HfN0.19O1.71 gate dielectric on Ge | ML-r2SCAN with hybrid band edges (remark: a learned potential made the glass; this method failed a lab check) | electron barrier: 2.39 eV
LiTlS in P4/nmm | ML-r2SCAN and r2SCAN+rVV10 | static dielectric constant: 27.1
(10-10)-oriented rhombohedral Al2S3 surface in No. 167 | ML-DFT-r2SCAN | ionization energy: 6.75 eV
monoclinic LiCd2GaTe4 in No. 12 | ML-DFT-r2SCAN | mean lattice thermal conductivity with one isotope of each element at 300 K by the Boltzmann equation in r2SCAN: 2.07 W/(m K)
P-4m2 HgCdTe2(100) [zincblende (110)] on P21/c TaON(111) | ML-r2SCAN+rVV10 with HSE06 band edges | valence offset (film less substrate): 2.02 eV
HfH2/3C-SiC(100) | ML-r2SCAN with HSE06 band edges (remark: this method failed a lab check) | electron barrier: 0.42 eV
amorphous B45Co21Ti19Mg15 oxide | ML-r2SCAN+rVV10 (remark: a learned potential made the glass) | density: 3.19 g/cm³
AcP5 in P21/m, As on Ac's site | ML-r2SCAN with HSE06 band edges (remark: further charges may be stable) | transition level above valence band (+1/0): 0.11 eV